Rough figures, taken from calculations and perturbed at random.

For reference, the approximate HSE06 3D migration barrier for diffusion of interstitial Ru in InP (neutral, unpaired electrons: 2) is 0.18 eV.
Question: For an Al–F defect pair (Al<sub>Si</sub>–F<sub>O</sub>) in zircon-type ZrSiO<sub>4</sub>, what is the ε(0/-1) − E<sub>v</sub> in approximate r2SCAN? Answer: about 5.34 eV.
In this work, the barrier height for holes going from Ba<sub>2</sub>Bi<sub>2</sub>O<sub>5</sub> to SiSe<sub>2</sub> for the monoclinic Ba<sub>2</sub>Bi<sub>2</sub>O<sub>5</sub>(100)/orthorhombic SiSe<sub>2</sub>(110) heterointerface at the approximate r²SCAN+rVV10 with HSE06 band edges level is 0.51 eV.
Applied to a Mg–Mg defect pair (Mg<sub>Hf</sub>–Mg<sub>Hf</sub>) in polar orthorhombic HfO<sub>2</sub> (Pca2<sub>1</sub>) (remark: Mg_Hf–Mg_Hf(-4) may not be converged), approximate PBE0 gives the ε(-2/-4) − E<sub>v</sub> as about 1.86 eV.
As for Nb on Zr's site next to a vacancy of O in monoclinic ZrO2 (P21/c), the relative energy of the most stable configuration found at 4.81 Å separation (q = +3, closest pair set to zero) with approximate r2SCAN comes out at about 0.13 eV.
The approximate r2SCAN value of the ε(0/-1) − E<sub>v</sub> for F on S's site next to Nb on Mo's site in 2H-MoS2 (P63/mmc) is about 0.9 eV.
For the impurity segregation energy (interface minus bulk Al<sub>0.25</sub>Ga<sub>0.75</sub>As) for the Cd-on-Al or Cd-on-Ga substitutional defect at the interface of Al<sub>0.25</sub>Ga<sub>0.75</sub>As on (001) GaAs (1.56 × 10¹⁴ atoms per square centimeter), the approximate HSE06 value is about -0.03 eV.
Here the work of separation for D0a TaNi<sub>3</sub>(100)/monoclinic HgCdO<sub>2</sub>(11-1) (remark: this method failed a lab check: work of separation) is given by approximate r²SCAN+rVV10 as about 3.24 J m⁻².
The entry for Cr on AlN(000-1) (remark: this method failed its lab check) records the approximate r²SCAN with HSE06 band edges φ<sub>Bn</sub> as about 1.86 eV.
Density functional theory with approximate HSE06 puts the binding energy of the complex for neutral defects (positive means attraction) for C on O's site next to F on O's site in HfO2 (Pca21) at 2.7 eV.
